Cu(001) on TiO2(110) (brookite structure) by ML-r2SCAN+rVV10 with HSE06 band edges → electron barrier 0.39 eV
Sr(111)/MgCO$_3$(10$\bar{1}$4) by ML-r2SCAN+rVV10 with HSE06 band edges → electron barrier 1.25 eV
CuAu(101)/Sr-terminated SrSnO$_3$(010) by ML-r2SCAN+rVV10 with HSE06 band edges → electron barrier 0.96 eV
Fe(110)/SnO$_2$(101) by ML-r2SCAN+rVV10 with HSE06 band edges → electron barrier -0.20 eV
Ag(111)/Ta$_3$N$_5$(110) by ML-r2SCAN+rVV10 with HSE06 band edges → electron barrier 0.31 eV
CuZn(110) on Sc2O3(110) (bixbyite structure) by ML-r2SCAN+rVV10 with HSE06 band edges → electron barrier 2.29 eV
In(101)/ZnAl$_2$O$_4$(001) by ML-r2SCAN+rVV10 with HSE06 band edges → electron barrier 2.18 eV
Cr(110) on SrSnO3(001) (orthorhombic perovskite structure) by ML-r2SCAN+rVV10 with HSE06 band edges → electron barrier -0.25 eV
Tl(0001) on CaZrO3(001) (orthorhombic perovskite structure) by ML-r2SCAN+rVV10 with HSE06 band edges → electron barrier 1.81 eV
Pt$_3$Sn(111)/BaSO$_4$(001) by ML-r2SCAN+rVV10 with HSE06 band edges → electron barrier 4.65 eV
Cu(111)/Li$_3$PO$_4$(110) by ML-r2SCAN+rVV10 with HSE06 band edges → electron barrier 4.76 eV
Cd(0001)/LiGaO$_2$(100) by ML-r2SCAN+rVV10 with HSE06 band edges → electron barrier 1.74 eV
Al(111)/TiO2-terminated SrTiO$_3$(001) by ML-r2SCAN+rVV10 with HSE06 band edges → electron barrier 0.06 eV
Mg(0001)/KCl(001) by ML-r2SCAN+rVV10 with HSE06 band edges → electron barrier 2.51 eV
Re(0001)/LaOCl(001) by ML-r2SCAN+rVV10 with HSE06 band edges → electron barrier 1.70 eV
Ba(110) on BaSO4(001) (baryte structure) by ML-r2SCAN+rVV10 with HSE06 band edges → electron barrier 1.81 eV
Pd(111) on BaSO4(001) (baryte structure) by ML-r2SCAN+rVV10 with HSE06 band edges → electron barrier 4.71 eV
Sb(0001)/Ta$_3$N$_5$(110) by ML-r2SCAN+rVV10 with HSE06 band edges → electron barrier 0.56 eV
Ni(001)/Na$_2$O(111) by ML-r2SCAN+rVV10 with HSE06 band edges → electron barrier 2.51 eV
Pd(111)/AlN(11$\bar{2}$0) by ML-r2SCAN+rVV10 with HSE06 band edges → electron barrier 3.43 eV
Ir(001)/KCl(110) by ML-r2SCAN+rVV10 with HSE06 band edges → electron barrier 2.92 eV
Fe(110) on B2O3(01−11) (trigonal boria structure) by ML-r2SCAN+rVV10 with HSE06 band edges → electron barrier 3.29 eV
Fe(110) on MgWO4(010) (wolframite structure) by ML-r2SCAN+rVV10 with HSE06 band edges → electron barrier 0.57 eV
Y(0001)/GaN(11$\bar{2}$0) by ML-r2SCAN+rVV10 with HSE06 band edges → electron barrier 0.99 eV